Estimates only: a machine-learned model predicted what each named method would give, and no value below is a calculation or measurement. Some random noise has been added.

The short answer is that the estimated r2SCAN segregation energy (energy change on moving the dopant from inside the semiconductor to its most stable interface site) for an interstitial palladium atom at the Si(001) face beneath a layer of Ni2In3 (remark: an idealized interface) is -1.46 eV.
The table lists the estimated r2SCAN segregation energy (dopant energy at the best interface site minus that inside the semiconductor) for a single silicon atom replacing Ge at the interface between ZrGe (FeB type) and Ge(110) (remark: an idealized interface) as 0.3 eV.
In the case of the Cu_i defect at the plane of contact between Ti5Ge3 and SiGe(110) (remark: an idealized interface), the dopant segregation energy from estimated r2SCAN is -1.02 eV.
The estimated r2SCAN functional places the segregation energy (dopant energy at the best interface site minus that inside the semiconductor) for the antimony-on-Si substitution at the plane of contact between NbGe2 and SiGe(110) (remark: an idealized interface) at -1.68 eV.
In estimated r2SCAN, the dopant segregation energy (positive if the dopant prefers the semiconductor interior to every interface site) associated with one platinum atom in an interstitial position at the BaGe6/Si(001) interface (remark: an idealized interface) is -2.9 eV.
Applied to carbon at a site normally held by Ge at the junction of YC2 and Ge(111) (remark: an idealized interface), estimated r2SCAN gives the segregation energy per atom (most stable interface position minus a position inside the semiconductor) as about -1.64 eV.
The segregation energy (dopant energy at the best interface site minus that inside the semiconductor) for the gold interstitial in the interfacial region of Ga2O3/Ge(001) (remark: an idealized interface; a learned potential made the glass), according to estimated r2SCAN, is -1.92 eV.
Here the minimum segregation energy (interface minus semiconductor interior, at the most favourable site) for an interface between TiGe2 and Si(111) containing substitutional phosphorus on the Si site (remark: an idealized interface) is given by estimated r2SCAN as -1.0 eV.
Going by estimated r2SCAN, the interface segregation energy (lowest-energy interface site minus semiconductor bulk site) for C49-TiSi2 on SiGe(110) with cobalt at an interstitial site at the interface (remark: an idealized interface) should be -3.4 eV.
